Compound & Symmetry & Theory & Result \\
\hline
hexagonal Ti2NbAl3Co12Pd6 & #187 & ML-r²SCAN & volume-normalised absorption cross-section of a small spherical particle in water over 700–1350 nm 3.48 μm²/μm³ \\
monoclinic H6IN4 & #15 & ML-r²SCAN+SOC & SOC-induced valence-band spin splitting 0.00 meV \\
cubic NaSb(SO4)2 & #227 & ML-r²SCAN & estimated band gap including spin-orbit coupling 4.03 eV \\
cubic Ti-Ru-Rh-Al compound TiRuRhAl & #216 & ML-r²SCAN & heat capacity per unit mass at constant volume and 298 K 0.321 J/(g K) \\